Estimates, from a fitted model

For each compound: ML-estimated Vickers hardness [GPa]; ML-estimated Debye temperature [K]; ML-estimated Young's modulus [gigapascals]; ML-estimated formation enthalpy [eV/atom]; ML-estimated shear modulus [GPa]
Y$_3$Rh$_{3.4}$Al$_{0.6}$ | 5.4 276 110 -0.85 39.9
Pd$_{2.456}$Cu$_{0.1408}$Au$_{0.5632}$Sn$_{0.84}$ | 3.52 247 130 -0.43 46.6
Zr0.55W0.45C | 22.7 620 460 -0.67 192
NdSe$_2$Tl | 1.47 178 55 -1.52 21.8
Ba$_2$F$_9$GeK | 1.98 288 54 -3.54 21.2
Li$_{0.04}$Cu$_{1.96}$SiHgS$_4$ | 2.74 278 76 -0.52 28.8
Ce$_{0.9}$Nd$_{0.1}$Sn$_3$ | 1.13 208 71 -0.61 27.1
HoK$_3$S$_3$ | 0.97 237 36 -1.77 13.6
B$_6$K$_2$O$_{12}$PtRb$_2$ | 4.65 323 52 -2.37 21.0
PTi$_3$ | 10.4 413 200 -0.89 74
Zr4TiC5 | 26.7 727 410 -1.04 170
O$_2$SnTa$_5$ | 8.6 267 230 -1.05 84
CdGe$_3$InLiY$_2$ | 3.81 284 100 -0.61 39.5
As$_2$FeSe$_4$ | 1.49 192 41 -0.23 15.7
TmAG (thulium aluminum garnet) | 14.6 635 280 -3.67 112
CsErGeS4 | 2.28 201 36 -1.49 14.4
Nb0.95Mn2.05 | 8.6 420 240 -0.15 99
Ag$_3$La | 1.92 178 57 -0.21 19.9
Ti$_{0.99}$Zr$_{0.01}$Co | 5.1 405 150 -0.43 57
CsAgZrSe3 | 1.43 171 44 -1.24 17.1
AlB$_{0.81}$Si$_{0.19}$Mo | 10.8 606 330 -0.46 135
CoP$_4$Zr$_4$ | 9.9 457 220 -1.38 87
GeNb$_2$ | 9.9 424 260 -0.47 100
Bi$_{0.91}$As$_{0.09}$ | 0.231 121 38 0.01 13.5
BGaTi | 7.9 631 280 -0.71 118
As$_9$SrV$_3$ | 6.0 348 140 -0.47 60
CrGeNiV [Fm$\bar{3}$m] | 6.0 385 170 -0.27 64
BHTa | 16.3 525 360 -0.48 145
Tb3Sc5O12 | 11.4 555 220 -3.93 88
Ta0.3V0.7C | 32.2 779 480 -0.62 213
GePdRh | 4.41 288 160 -0.54 56
Mg$_{2.98}$Y$_{0.02}$Sb$_2$ | 0.61 226 40 -0.49 15.6